Estimated by a model fitted to DFT

GaN, migration of the Co interstitial, q=+3 by ML-DFT-r2SCAN → migration barrier 1.87 eV
AlN (P63mc), As migration by the interstitial mechanism, wurtzite, charge +1 by ML-estimated DFT-r2SCAN → migration barrier 0.96 eV
SiC (P63mc), Zn migration by the interstitial mechanism, 4H, charge +1 by ML-estimated DFT-HSE06 → migration barrier 1.18 eV
ZnS (F-43m), migration of the Zr interstitial, zinc-blende, q=+4 by surrogate DFT-r2SCAN → migration barrier 1.82 eV
ZnO (P63mc), Ti migration by the interstitial mechanism, wurtzite, charge 0 by surrogate DFT-HSE06 → migration barrier 1.08 eV
Al2O3 (C2/m), diffusion of Al-site Cd via Al vacancies, θ-phase, q=-4 by ML-predicted DFT-r2SCAN → migration barrier 2.39 eV
HfO2 (P2_1/c), migration of the Si interstitial, monoclinic, q=-2 by ML-predicted DFT-r2SCAN → migration barrier 1.89 eV
SnO (P4/nmm), migration of the In interstitial, tetragonal, q=+3 by ML-estimated DFT-r2SCAN → migration barrier 0.75 eV
C (Fd-3m), migration of the Ti interstitial, diamond-cubic, q=+1 by surrogate DFT-r2SCAN → migration barrier 1.87 eV
TiO2 (I4_1/amd), migration of the Si interstitial, anatase, q=0 by ML-predicted DFT-HSE06 → migration barrier 1.07 eV
AlAs, migration of the Be interstitial, q=+2 by surrogate DFT-r2SCAN → migration barrier 0.49 eV
ZrO2 (P2_1/c), migration of the As interstitial, monoclinic, q=+3 by estimated DFT-r2SCAN → migration barrier 3.07 eV
CaF2 (Fm-3m), migration of the S interstitial, fluorite-type, q=+2 by surrogate DFT-r2SCAN → migration barrier 1.29 eV
ZnSe, migration of the Cr interstitial, q=+2 by ML-predicted DFT-r2SCAN → migration barrier 0.67 eV
ZnTe, diffusion of Zn-site Mg via Zn vacancies, q=-2 by surrogate DFT-HSE06 → migration barrier 1.27 eV
TiSrO3 (I4/mcm), migration of the Ni interstitial, tetragonal, q=+1 by ML-predicted DFT-HSE06 → migration barrier 1.7 eV
CdTe (F-43m), N migration by the interstitial mechanism, zinc-blende, charge -1 by ML-predicted DFT-r2SCAN → migration barrier 0.93 eV
Ru, diffusion of Ru-site K via Ru vacancies by ML-estimated DFT-r2SCAN → migration barrier 2.6 eV
Al5Y3O12 (Ia-3d), diffusion of O-site Cl via O vacancies, garnet, q=+3 by surrogate DFT-HSE06 → migration barrier 1.97 eV
GaP (F-43m), W migration by the interstitial mechanism, zinc-blende, charge +1 by surrogate DFT-r2SCAN → migration barrier 1.31 eV
InGaAs2 (P-4m2), Pt migration by the interstitial mechanism, ordered zinc-blende, charge 0 by ML-DFT-HSE06 → migration barrier 0.52 eV